crystal, theory, unrelaxed work of separation [J/m²]
Cu3Au (111)–single-layer gallium selenide interface, ML-r2SCAN+rVV10, 0.6